Estimates, from a fitted model

Columns: ML-estimated Debye temperature θ_D [K]; ML-estimated enthalpy of formation from the elements [eV/atom]
I4/mmm In$_{0.96}$Cd$_{0.04}$, 121 -0.03
GePd2Sn, 264 -0.51
SmFeSi, 324 -0.60
Ba$_{2}$MoO$_{3}$F$_{4}$, 279 -3.3
Ga$_{3}$Au$_{5}$, 172 -0.16
NaAs$_{2}$, 223 -0.32
Mg$_{2.99}$Y$_{0.01}$Bi$_{0.4}$Sb$_{1.6}$, 210 -0.47
EuAuAg, 163 -0.54